Surrogate-model predictions

Task: estimate the ML-estimated r²SCAN+rVV10 result for ScGe(010) (Cmcm) grown on TmIn3(110) (Pm-3m).
Answer: interface separation energy 1.61 J/m²

Task: estimate the ML-estimated r²SCAN+rVV10 result for W5Si3(101) (I4/mcm) grown on Nb(110) (Im-3m).
Answer: interface separation energy 4.54 J/m²